Values estimated by a neural network (not calculations).

[ML-r2SCAN+rVV10] tetragonal Si6C7N (space group #115): predicted bandgap = 0.0 eV